Estimates, from a fitted model

Columns: ML-estimated volume per atom [Å³]; ML-estimated thermal conductivity [W/(cm K)]; ML-estimated CTE [10⁻⁶/K]
NdAlSi$_2$O$_7$ is 11.77, 0.0240, 5.5
KZnB4O6F3 is 11.67, 0.0287, 15.5
BaSiCl2O8 is 14.25, 0.0194, 29.7
Pr$_3$Tl$_2$C$_2$Cl$_3$O$_{10}$ is 15.83, 0.0147, 14.0
S7As6H4O24 is 13.97, 0.0215, 26.3
Gd-Ga-Ni compound Gd$_4$Ga$_{21}$Ni$_{10}$ is 15.46, 0.240, 14.6
strontium iron iridium oxide (Sr$_2$FeIrO$_6$) is 12.17, 0.0418, 9.1
GaICl6 is 29.6, 0.0091, 29.6